Output of a DFT surrogate for possibly hypothetical materials (not simulated directly):

Calculations on orthorhombic Ru₂LuCP (Cmcm) with ML-r²SCAN yield a longitudinal elastic wave velocity (v_l) of 5.71 km s⁻¹.